Machine-learning estimates for known or invented materials

ML-r²SCAN+rVV10 with HSE06 band edges run on Au(001) on CaWO4(112) (scheelite structure) finished: ΦBn = 1.97 eV
ML-r²SCAN+rVV10 with HSE06 band edges run on scheelite-type strontium molybdate (001) covered by copper(111) finished: ΦBn = 0.94 eV